# Neural-network predictions for real and hypothetical materials (not calculations)

Formula  Space group  Case  Functional  Remark  Result
CaTi3N4  I4/mmm  -  ML-DFT-r2SCAN  -  elastic shear modulus 173 GPa
1L α-In2Se3 (octahedral In down)/Co(10-10)  -  -  ML-r2SCAN+rVV10  -  unrelaxed work of adhesion 3.11 J/m²
HfIr3/AlGaAs2(001) Schottky junction  -  -  ML-r2SCAN with HSE06 band edges  this method failed a lab check  n-type Schottky barrier 0.83 eV
GaHfO5Sc  No. 156  (0001) facet  ML-DFT-r2SCAN  -  surface energy 0.91 J/m²
film of Nd2S3(101) on Rb2Se(110)  -  -  ML-r2SCAN+rVV10 with HSE06 band edges  4f levels left out  valence band discontinuity ΔEv (positive if higher in Nd2S3) -0.07 eV
Ti  No. 194  dilute Ge impurity  ML-DFT-r2SCAN  -  solution energy referenced to the solute's elemental chemical potential -1.35 eV
BBa3N3  No. 123  -  ML-DFT-r2SCAN  without LO-TO splitting  highest Γ-point phonon frequency 1653 1/cm
film of BaSiO3(001) on AgYTe2(001)  -  -  ML-r2SCAN+rVV10 with HSE06 band edges  -  valence band discontinuity ΔEv (positive if higher in BaSiO3) -3.20 eV